Within ML-r2SCAN, BaSiO3(11-20) [P63cm] is found to have an ionization energy of 4.61 eV.

Within ML-r2SCAN, CuHgO(SO4) [C2/c] is found to have a static permittivity of 10.8.

Within ML-HSE06, Cu(SeH)F(11-1) [P21/c] (from the bulk band edges) is found to have an ionization energy of 6.34 eV.

Within ML-r2SCAN+rVV10, the ZrTe2(0001)/Mg3NF3(100) interface (remark: this method failed a lab check) is found to have a work of separation of 0.41 J/m².